Within ML-r2SCAN, the (0001) surface of B1 Cs2 N2 O4 Y3 in R-3m, No. 166 is found to have an ionization potential of 1.5 eV. The (010) surface of C2 Y1 in C2/m, No. 12 was studied in ML-r2SCAN, where its ionization potential equals 3.7 eV. The (001) surface of BaY2O4 in Pnma was studied in ML-r2SCAN, where its ionization potential equals 4.9 eV. Within ML-r2SCAN+rVV10, the (010) surface of F3 O1 P1 in Pnma, No. 62 is found to have an ionization potential of 9.4 eV.